{"formula": "TlCo3Zr3", "sg": "Cmcm", "xc": "ML-r²SCAN", "Drude plasma frequency [eV]": 2.4}
{"formula": "Ni33Ge12PdRu", "sg": "I4/mcm", "xc": "ML-r²SCAN", "Drude plasma frequency [eV]": 2.2}
{"formula": "MnSe2", "sg": "Fd-3m", "xc": "ML-r²SCAN", "Drude plasma frequency [eV]": 1.1}
{"formula": "Ga3AuSc3P2", "sg": "R-3m", "xc": "ML-r²SCAN", "Drude plasma frequency [eV]": 3.4}
{"formula": "K6OBr3", "sg": "R-3c", "xc": "ML-r2SCAN+rVV10", "Drude plasma frequency [eV]": 0.7}
{"formula": "Rh9Ir3Cr2Sc5Y", "sg": "P-3m1", "xc": "ML-r²SCAN", "Drude plasma frequency [eV]": 2.8}
{"formula": "VCu2Ge", "sg": "Fm-3m", "xc": "ML-r²SCAN", "Drude plasma frequency [eV]": 3.2}
{"formula": "MgIn3Ga3Ag4", "sg": "Cmmm", "xc": "ML-r²SCAN", "Drude plasma frequency [eV]": 7.0}
{"formula": "Au6RhLi4Si6", "sg": "Im-3m", "xc": "ML-r²SCAN", "Drude plasma frequency [eV]": 4.4}
{"formula": "HfInSi4Pt6Rh", "sg": "Pnma", "xc": "ML-r²SCAN", "Drude plasma frequency [eV]": 2.9}
{"formula": "ZnAg4Sr5", "sg": "P4/mmm", "xc": "ML-r²SCAN", "Drude plasma frequency [eV]": 4.9}
{"formula": "V3Y21N8", "sg": "Cmcm", "xc": "ML-r²SCAN", "Drude plasma frequency [eV]": 1.2}
{"formula": "MoNb2Hf", "sg": "Immm", "xc": "ML-r²SCAN", "Drude plasma frequency [eV]": 6.0}
{"formula": "Pt5Ca2Ge3", "sg": "Ibam", "xc": "ML-r²SCAN", "Drude plasma frequency [eV]": 2.9}
{"formula": "CoIr2Zr2", "sg": "P4/mbm", "xc": "ML-r²SCAN", "Drude plasma frequency [eV]": 3.2}
{"formula": "CuAl3Zn", "sg": "P2_1/m", "xc": "ML-r²SCAN", "Drude plasma frequency [eV]": 7.0}